Estimated by a model fitted to DFT

{"formula": "YPt2(100) [Fd-3m] on top of MoB2(10-14) [R-3m]", "xc": "estimated r2SCAN+rVV10", "work per unit area to separate the interface into two free surfaces [J m⁻²]": 2.96}